Neither calculated nor measured, every value below is a machine-learned model's estimate of what the named method would find. Some random noise has been added.

The association energy for neutral defects (> 0 is attractive) for the gold–titanium complex (Auᵢ–Ti_Si) in diamond cubic silicon, according to surrogate HSE06, is 3.0 eV.
What does surrogate HSE06 give for the pairing energy for neutral defects (positive = bound) of a substitutional molybdenum atom adjacent to a substitutional bismuth atom in α-Ge? 1.01 eV.
We report the surrogate HSE06 association energy (neutral pair from neutral constituents, energy released on pairing) for La on Ge's site next to Mo on Ge's site in diamond-cubic Ge (Fd-3m) as 2.16 eV.
For reference, the surrogate HSE06 pairing energy (energy cost of separating the pair) for neutral pair from neutral constituents for a pair made of a Sr atom occupying a Si lattice site and a Zr atom occupying a Si lattice site in zinc-blende SiGe (alloy in an ordered configuration) is about 1.3 eV.
Note on a substitutional In impurity paired with a substitutional W impurity in diamond-cubic germanium: pair binding energy (neutral pair from neutral constituents, positive = bound) with surrogate HSE06 is -0.15 eV.
Checked the surrogate HSE06 binding energy (positive if they attract) (between neutral defects) for Pd on Ge's site next to interstitial Fe in diamond-cubic Ge (Fd-3m) and got about 1.77 eV.
Density functional theory with surrogate HSE06 puts the interstitial-to-cluster binding energy for an extra silver atom between lattice sites trapped by a single Te4V defect in diamond-cubic germanium (remark: all defects neutral) at 1.2 eV.
With the surrogate HSE06 functional, the binding energy (positive if they attract) (between neutral defects) for a defect pair of interstitial boron and interstitial sodium in germanium works out to 1.3 eV.
The binding energy (positive if they attract) (between neutral defects) that surrogate HSE06 assigns to the N–Mo complex (N_Ge–Mo_i) in Ge is 3.22 eV.
For a pair made of substitutional Be and N at an interstitial site in elemental silicon-I, we find the surrogate HSE06 binding energy (positive if they attract) (between neutral defects) to be 1.6 eV.
Q: What is the surrogate HSE06 binding energy of the complex (positive if bound) for neutral pair from neutral constituents for Cd$_\text{Ge}$–Mn$_\text{i}$ in diamond-cubic Ge? A: 2.11 eV.
The entry for diamond cubic Si (Fd-3m) containing the Al_i defect attached to a dopant-vacancy complex of composition Bi3V records the surrogate HSE06 trapping energy (energy released when the neutral cluster binds one more neutral interstitial) as 2.9 eV.
We consider a vacancy with two B and one Be on neighbouring lattice sites in diamond cubic Si (Fd-3m) (remark: all defects neutral), for which the surrogate HSE06 cumulative binding energy is about 2.52 eV.
Evaluating the total binding energy (energy released on assembling the neutral cluster from isolated neutral defects) for a vacancy whose nearest neighbours include three Te and one Bi in diamond cubic Si (Fd-3m) with surrogate HSE06 gives about 10.2 eV.
The entry for interstitial iron next to a ruthenium atom occupying a silicon lattice site in zincblende Si0.5Ge0.5 (atomically ordered alloy) records the surrogate HSE06 E_bind (energy cost of separating the pair) for neutral defects as 1.05 eV.
Within the surrogate HSE06 approximation, the incremental interstitial binding energy for a vacant site bordered by one Bi in substitutional positions in diamond cubic Si with the zinc interstitial attached (remark: all defects neutral) takes the value about 4.5 eV.
